Ti5Hg3 intermetallic (R-3m) by ML-r2SCAN -> resistivity ρ at 300 K 81 μΩ·cm
nickel platinum hydride (Ni2Pt2H) (R-3m) by ML-PBEsol + spin-orbit coupling -> resistivity ρ at 300 K 7.7 μΩ·cm
LaSi3Ge2Os2W7 (I-4m2) by ML-r2SCAN -> resistivity ρ at 300 K 88 μΩ·cm
PrNiAu3 intermetallic (Fmm2) by ML-r2SCAN -> resistivity ρ at 300 K 26.5 μΩ·cm